Neural-network predictions for known or invented materials (not simulated directly)

GaHoMg2Te5 (Cmc2_1, #36) was studied in ML-r²SCAN, where its ε_elec from r2SCAN equals 8.01. K2TiI6O18 (R-3, #148) was studied in ML-HSE, where its clamped-ion dielectric permittivity ε(∞) equals 3.86. Within ML-HSEsol, PbNa2Cl4 (Cmmm, #65) is found to have a clamped-ion dielectric permittivity ε(∞) of 2.91. CsSb3O8 (P-3m1, #164) was studied in ML-r²SCAN, where its ε_elec from r2SCAN equals 3.10. Within ML-r²SCAN and PBEsol+U, Sc2MnBaS5 (Amm2, #38) is found to have a clamped-ion dielectric permittivity ε(∞) of 7.56. lithium fluorosulfonate (P2_1/c, #14) was studied in ML-r²SCAN, where its clamped-ion dielectric permittivity ε(∞) equals 2.10. Mo2TlAgO8 (C2, #5) was studied in ML-r²SCAN, where its ε_elec from r2SCAN equals 5.76. FeTlP3O9 (P1, #1) was studied in ML-r²SCAN+U and HSE06, where its clamped-ion dielectric permittivity ε(∞) equals 2.78. Within ML-r²SCAN, Al2TeSe4 (I4/m) is found to have an ε_elec from r2SCAN of 7.94. Au4Tl4Ba3O11 (P-1, #2) was studied in ML-r²SCAN, where its clamped-ion dielectric permittivity ε(∞) equals 5.48. Within ML-HSE, Mn2CaSrH4O8 (I4_1/a, #88) is found to have a clamped-ion dielectric permittivity ε(∞) of 3.50. BaPdHfSe3 (Cmcm) was studied in ML-r²SCAN, where its ε_elec from r2SCAN equals 10.8. RbLuSe2O8 (P-3, #147) was studied in ML-r²SCAN, where its clamped-ion dielectric permittivity ε(∞) equals 2.59. ordered MgTe0.5Se0.5 (P3m1, #156) was studied in ML-r²SCAN and r²SCAN+rVV10, where its clamped-ion dielectric permittivity ε(∞) equals 4.66. Within ML-r²SCAN, K2Th2Se5 (Cmc21) is found to have an ε_elec from r2SCAN of 5.45. AlPAsO6 (P4_2nm, #102) was studied in ML-r²SCAN+U and HSE06, where its clamped-ion dielectric permittivity ε(∞) equals 3.72.